# Approximate values from a learned model for materials that may not exist (not calculations)

Compound	Theory	Remark	Ideal work of separation (W$_{sep}$) [J/m²]
body-centered tetragonal In(001)/D03 Fe$_{3}$Al(111) stack, lattice match 3	ML-r2SCAN+rVV10	this method failed a lab check	2.84
Im-3m Nb(110) on F-43m BP(110)	ML-r2SCAN+rVV10	this method failed a lab check	3.74
tetragonal Y$_{2}$BiO$_{2}$(101)/hexagonal SrCuAs(10-10) stack	ML-r2SCAN+rVV10	this method failed a lab check	0.99
cubic IrP$_{3}$(100)/orthorhombic InGaN$_{2}$(110) [wurtzite (10-10)] stack	ML-r2SCAN+rVV10	this method failed a lab check	2.04
rhombohedral Y$_{2}$C(0001)/MAX-phase Ti$_{2}$AlN(0001) stack	ML-r2SCAN+rVV10	this method failed a lab check	3.00
Pmc21 InGaN2(100) [wurtzite (11-20)] on R-3 MgPSe3(0001), fit 2	ML-r2SCAN+rVV10	this method failed a lab check	0.37
tetragonal MoO$_{2}$(001)/orthorhombic BiInO$_{3}$(100) stack	ML-r2SCAN+rVV10	this method failed a lab check	1.84
c-BN(100)/tetragonal NbP(101) stack, lattice match 4	ML-r2SCAN+rVV10	this method failed a lab check	2.74
scheelite CaWO$_{4}$(001)/orthorhombic antiperovskite Ba$_{3}$GeO(010) stack, lattice match 2	ML-r2SCAN+rVV10	this method failed a lab check	0.75
tetragonal Ca$_{4}$As$_{2}$O(101)/cubic SrTiO$_{3}$(110) stack	ML-r2SCAN+rVV10	this method failed a lab check	1.09
layered LiNbO$_{2}$(0001)/rhombohedral Pt$_{2}$Te$_{3}$(0001) stack	ML-r2SCAN+rVV10	this method failed a lab check	0.74
Fm-3m CsF(100) on Imma SiB3(110)	ML-r2SCAN+rVV10	this method failed a lab check	0.93
cubic AlP(110) with a hexagonal BaNiO3(10-10) overlayer	ML-r2SCAN+rVV10	this method failed a lab check	0.95
scheelite-type CaZnF$_{4}$(001)/orthorhombic Ca$_{2}$SnO$_{4}$(010) stack, lattice match 3	ML-r2SCAN+rVV10	this method failed a lab check	1.60
rhombohedral IrF$_{3}$(10-11)/monoclinic AlGa$_{3}$N$_{4}$(010) [wurtzite (11-20)] stack	ML-r2SCAN+rVV10	this method failed a lab check	2.08
tetragonal Ga$_{2}$AsP(100) [zincblende (110)]/rhombohedral KYS$_{2}$(10-14) stack	ML-r2SCAN+rVV10	this method failed a lab check	0.62
pyroxene-type BiGaO$_{3}$(001)/hexagonal NbN(10-10) stack, lattice match 2	ML-r2SCAN+rVV10	this method failed a lab check	1.04
P4/nmm ZrSiS(001) on Fd-3m NiBi2O4(100)	ML-r2SCAN+rVV10	this method failed a lab check	0.70
P6/mmm TaB2(0001) on Pnma NiSi(001)	ML-r2SCAN+rVV10	this method failed a lab check	4.42
cubic Li$_{2}$Se(111)/InSe(0001) (P6$_{3}$/mmc) stack	ML-r2SCAN+rVV10	this method failed a lab check	0.25
cubic TiN(100)/cubic InP(100) stack	ML-r2SCAN+rVV10	this method failed a lab check	1.08
cubic GaAs(100)/tetragonal Ba$_{2}$ZrO$_{4}$(001) stack	ML-r2SCAN+rVV10	this method failed a lab check	1.08
tetragonal Nb$_{4}$O$_{5}$(101)/orthorhombic CrB(111) stack, lattice match 3	ML-r2SCAN+rVV10	this method failed a lab check	3.07
C15 YNi$_{2}$(111)/cubic LaS(100) stack	ML-r2SCAN+rVV10	this method failed a lab check	1.73